{"formula": "ZrS₂ monolayer on a ZrSiTe electrode", "xc": "ML-r2SCAN+rVV10", "unrelaxed interfacial cleavage energy [J/m2]": 0.26}
{"formula": "Sr₄OBr₆", "sg": "P6₃mc", "xc": "ML-r2SCAN and r2SCAN+rVV10", "low-frequency dielectric constant": 7.9}
{"formula": "diamond(110)–ZrB₂ interface", "xc": "ML-r2SCAN meta-GGA", "interface energy [J/m2]": 4.81}
{"formula": "(041) ZrIn₂N surface", "sg": "Cmmm", "xc": "ML-r2SCAN meta-GGA", "electron work function [eV]": 3.84}